Estimated by a model fitted to DFT

{"formula": "P42/mnm GeO2(101) on Pnma Ca2SiO4(110)", "xc": "surrogate r²SCAN+rVV10", "interface separation energy [J m-2]": 0.64}
{"formula": "Pm-3n Nb3Ge(111) on P63/m Si3N4(0001)", "xc": "surrogate r²SCAN+rVV10", "remark": "this method failed a lab check: work of separation", "interface separation energy [J m-2]": 3.52}
{"formula": "α-Co2Si(100)/cubic Cu3Au(110) interface", "xc": "surrogate r²SCAN+rVV10", "interface separation energy [J m-2]": 3.89}
{"formula": "Nb(110) on RuO2(100) (rutile structure)", "xc": "surrogate r²SCAN+rVV10", "remark": "this method has passed no lab check, and failed one on pairs that react", "work of interfacial separation per unit area [J m-2]": 4.9}
{"formula": "Pm-3n Nb3Sn(111) on P21/m PbTi3O7(001)", "xc": "surrogate r²SCAN+rVV10", "remark": "this method failed a lab check: work of separation", "interface separation energy [J m-2]": 2.45}
{"formula": "orthorhombic CuSe2(010)/rhombohedral SnSb2Te4(0001) interface", "xc": "surrogate r²SCAN+rVV10", "remark": "this method failed a lab check: work of separation", "interface separation energy [J m-2]": 0.31}
{"formula": "C2/m Ni3Sn4(100) on P63/mmc LiO(0001)", "xc": "surrogate r²SCAN+rVV10", "remark": "this method failed a lab check: work of separation", "interface separation energy [J m-2]": 2.68}
{"formula": "rhombohedral Ni3Se2(01-12)/orthorhombic ZrGe2(021) interface", "xc": "surrogate r²SCAN+rVV10", "interface separation energy [J m-2]": 1.76}
{"formula": "Pm-3m LiTl(110) on Fd-3m CoCr2O4(110)", "xc": "surrogate r²SCAN+rVV10", "remark": "this method failed a lab check: work of separation", "interface separation energy [J m-2]": 2.06}
{"formula": "TiSi2(001) (Fddd)/tetragonal SrHCl(001) interface", "xc": "surrogate r²SCAN+rVV10", "remark": "this method failed a lab check: work of separation", "interface separation energy [J m-2]": 0.54}
{"formula": "I4/mcm W5Si3(110) on Fm-3m Pt(111)", "xc": "surrogate r²SCAN+rVV10", "interface separation energy [J m-2]": 5.12}
{"formula": "face-centered cubic Ac(100)/orthorhombic ThS2(100) interface", "xc": "surrogate r²SCAN+rVV10", "remark": "this method failed a lab check: work of separation", "interface separation energy [J m-2]": 1.84}